Surrogate-model predictions for materials that may not exist (not calculations)

Calculations on a rhombohedral RbLuO2(10-14)/orthorhombic OsP2(010) junction, coincidence cell 3 with ML-r2SCAN+rVV10 with HSE06 band edges yield a VBM of RbLuO2 relative to OsP2 of -1.08 eV.

Calculations on a tetragonal Ca2ZnN2(001)/cubic Mg2Ge(110) junction with ML-r2SCAN+rVV10 with HSE06 band edges yield a VBM of Ca2ZnN2 relative to Mg2Ge of -0.54 eV.

With ML-r2SCAN+rVV10 with HSE06 band edges, we obtain for a cubic ZnS(110)/hexagonal GaN(0001)B junction, coincidence cell 3 a VBM of ZnS relative to GaN of 0.61 eV.

Calculations on a hexagonal PbI2(0001) [4H polytype]/rhombohedral BaTiO3(11-20) junction with ML-r2SCAN+rVV10 with HSE06 band edges yield a VBM of PbI2 relative to BaTiO3 of 0.46 eV.

Calculations on a cubic antiperovskite Ca3PN(110)/rhombohedral TlBiS2(10-14) junction with ML-r2SCAN+rVV10 with HSE06 band edges yield a VBM of Ca3PN relative to TlBiS2 of 0.67 eV.

With ML-r2SCAN+rVV10 with HSE06 band edges, we obtain for an antifluorite Li2O(111)/monoclinic Bi2In4S9(101) junction a VBM of Li2O relative to Bi2In4S9 of -0.34 eV.

With ML-r2SCAN+rVV10 with HSE06 band edges, we obtain for an orthorhombic CaCl2(010)/monoclinic PbTi3O7(100) junction a VBM of CaCl2 relative to PbTi3O7 of -1.16 eV.

With ML-r2SCAN+rVV10 with HSE06 band edges, we obtain for a trigonal SrMg2Sb2(0001)/orthorhombic Ca3VN3(100) junction a VBM of SrMg2Sb2 relative to Ca3VN3 of 0.47 eV.

With ML-r2SCAN+rVV10 with HSE06 band edges, we obtain for a rhombohedral SbI3(01-12)/CsCl-type TlCl(100) junction a VBM of SbI3 relative to TlCl of -0.98 eV.

Calculations on a C-type Lu2O3(100)/cubic MgS(100) junction with ML-r2SCAN+rVV10 with HSE06 band edges yield a VBM of Lu2O3 relative to MgS of -1.21 eV.

Calculations on I-42d CuAlS2(103) on Fm-3m Mg2Sn(111), fit 3 with ML-r2SCAN+rVV10 with HSE06 band edges yield a VBM of CuAlS2 relative to Mg2Sn of -1.72 eV.

Calculations on a cubic BaTe(100)/lorándite TlAsS2(001) junction with ML-r2SCAN+rVV10 with HSE06 band edges yield a VBM of BaTe relative to TlAsS2 of 0.68 eV.

With ML-r2SCAN+rVV10 with HSE06 band edges, we obtain for a tetragonal WO3(001)/cubic InP(110) junction a VBM of WO3 relative to InP of -2.02 eV.

Calculations on a pyrochlore La2Zr2O7(110)/orthorhombic BaMgF4(010) junction with ML-r2SCAN+rVV10 with HSE06 band edges yield a VBM of La2Zr2O7 relative to BaMgF4 of 3.24 eV.

Calculations on P-3m1 BaMg2Bi2(0001) on P63/mmc InGaO3(0001) with ML-r2SCAN+rVV10 with HSE06 band edges yield a VBM of BaMg2Bi2 relative to InGaO3 of 4.00 eV.

Calculations on a cubic PbS(110)/trigonal MgI2(0001) junction with ML-r2SCAN+rVV10 with HSE06 band edges yield a VBM of PbS relative to MgI2 of 2.35 eV.

Calculations on a δ-ZnCl2(100)/tetragonal InGaP2(112) [zincblende (110)] junction with ML-r2SCAN+rVV10 with HSE06 band edges yield a VBM of ZnCl2 relative to InGaP2 of -2.68 eV.

With ML-r2SCAN+rVV10 with HSE06 band edges, we obtain for P63/mmc GaS(0001) on Pnnm FeAs2(010) a VBM of GaS relative to FeAs2 of -0.30 eV.

With ML-r2SCAN+rVV10 with HSE06 band edges, we obtain for a cubic Mg2Sn(111)/tetragonal KAgO(110) junction a VBM of Mg2Sn relative to KAgO of 2.98 eV.

Calculations on a trigonal BaZnO2(10-10)/grossite CaAl4O7(110) junction with ML-r2SCAN+rVV10 with HSE06 band edges yield a VBM of BaZnO2 relative to CaAl4O7 of 0.90 eV.

Calculations on a tetragonal Zn3P2(100)/tetragonal InGaSb2(100) [zincblende (110)] junction, coincidence cell 2 with ML-r2SCAN+rVV10 with HSE06 band edges yield a VBM of Zn3P2 relative to InGaSb2 of -0.31 eV.

Calculations on a trigonal Li2CeP2(0001)/cubic MgAl2O4(110) junction with ML-r2SCAN+rVV10 with HSE06 band edges yield a VBM of Li2CeP2 relative to MgAl2O4 of 3.36 eV.

With ML-r2SCAN+rVV10 with HSE06 band edges, we obtain for P63/mmc AgCoO2(10-10) on R-3m RbLuSe2(10-14) a VBM of AgCoO2 relative to RbLuSe2 of -1.17 eV.

Calculations on a rhombohedral Ba3W2O9(11-23)/tetragonal AlGaAs2(001) [zincblende (100)] junction with ML-r2SCAN+rVV10 with HSE06 band edges yield a VBM of Ba3W2O9 relative to AlGaAs2 of -3.81 eV.

Calculations on a cubic K2Pt(110)/TiO2(101) (I41/amd) junction with ML-r2SCAN+rVV10 with HSE06 band edges yield a VBM of K2Pt relative to TiO2 of 2.62 eV.

Calculations on a tetragonal GeO2(100)/monoclinic TaON(100) junction with ML-r2SCAN+rVV10 with HSE06 band edges yield a VBM of GeO2 relative to TaON of -1.05 eV.

With ML-r2SCAN+rVV10 with HSE06 band edges, we obtain for Fddd RuGa2(001) on Fm-3m CaSe(100) a VBM of RuGa2 relative to CaSe of 2.02 eV.

Calculations on a tetragonal NdOBr(001)/monoclinic BiS2(10-1) junction with ML-r2SCAN+rVV10 with HSE06 band edges (remark: 4f levels left out) yield a VBM of NdOBr relative to BiS2 of -1.90 eV.

With ML-r2SCAN+rVV10 with HSE06 band edges, we obtain for a tetragonal BaTiO3(110)/rhombohedral LaAlO3(01-12) junction a VBM of BaTiO3 relative to LaAlO3 of -0.75 eV.

With ML-r2SCAN+rVV10 with HSE06 band edges, we obtain for an orthorhombic Gd3NbO7(100)/tetragonal FeGa3(001) junction (remark: 4f levels left out) a VBM of Gd3NbO7 relative to FeGa3 of -3.22 eV.

Calculations on a tetragonal SrO2(001)/kesterite Cu2ZnGeTe4(001) junction with ML-r2SCAN+rVV10 with HSE06 band edges yield a VBM of SrO2 relative to Cu2ZnGeTe4 of -1.76 eV.

Calculations on an orthorhombic Bi2GeO5(100)/hexagonal YCuO2(11-22) junction, coincidence cell 3 with ML-r2SCAN+rVV10 with HSE06 band edges yield a VBM of Bi2GeO5 relative to YCuO2 of -1.66 eV.